Estimates, from a fitted model

ML-estimated bulk modulus [GPa]:
GeMo5Sb2, 198
hexagonal vanadium digermanide (P6_422, hexagonal), 136
orthorhombic dilithium iron tetrachloride (Cmmm, orthorhombic), 29.3
InNi2P2, 119
Mn3O8Zn2, 173
Au2CaF8, 19.5
AlHNaO9P2V, 80
CoCrFeIn, 146
Fe12GeNb6O29, 157
Ga2Te3Se12, 20.6
Nb3B, 222
PdS2Tl2, 36.7
In4PbSe10Zn2, 34.3
Cl4ErLi, 27.4
Pd0.9506Ni0.0194Sb2, 105
Ca2.99Mg0.01Fe1.98Al0.02Si3O12, 156
IrO4Pb2, 95
Ni2W3O8, 186
B2GdOPd2, 173
FH4NO6P4, 18.4
CoLiO6Si2, 119
tetragonal EuMoS4 (I4_1/a, tetragonal), 44.0
F7GeY, 49.0
Ti3Si0.2Ge0.8C2, 182
Fe0.08Ni0.92, 191
NbSb, 132
InScO3, 181
Mg2IrO4, 161
Al0.1Ga0.9PO4, 40.1
CoH2MoO5, 52
TaNbIn2O8, 185
Sc0.9Zr0.1F3.3, 67